Vac_{Ga} in Ga2 S1 Sb2 Se3 (C2, monoclinic) (under the most favorable growth conditions for the defect) was studied in ML-r2SCAN with HSE06 band edges (remark: further charges may be stable), where its formation energy with Fermi level in mid gap equals 1.3 eV.

amorphous Mg-Si-Ta-O (cation ratio Mg:Si:Ta = 68:19:13) was studied in ML-r2SCAN (remark: a learned potential made the glass), where its estimated gap with tail states equals 4.0 eV.

Within ML-r2SCAN+rVV10, Nb(110) deposited on SrF2(111) (remark: this method failed a lab check) is found to have a work of separation of 0.6 J/m².

Paired Au-on-B and B-on-Au antisites in Au2 B1 La1 Ru2 (P4/mmm, tetragonal) (charge: 0) was studied in ML-r2SCAN, where its energy to exchange two nearby atoms equals 2.1 eV.

Within ML-r2SCAN, MgIrCu (Imma) is found to have a bulk modulus of 156 GPa.

amorphous SiO2/HfO2 with an oxide layer of Be, at 10.9×10¹⁴ cations/cm² was studied in ML-r2SCAN (remark: a learned potential made the glass; this method failed a lab check; the HfO2 is largely crystalline), where its threshold shift equals 0.05 V.

Within ML-r2SCAN, Al4 Ir8 Mg2 Pt6 Rh1 (P4/nmm, tetragonal) is found to have a bulk modulus of 251 GPa.

Within ML-r2SCAN+rVV10, Cu1 Lu1 S1 Se1 (I41/a, tetragonal) (temperature: 300) is found to have a mean lattice thermal conductivity with one isotope of each element at 300 K by the Boltzmann equation in r2SCAN of 1.4 W/(m K).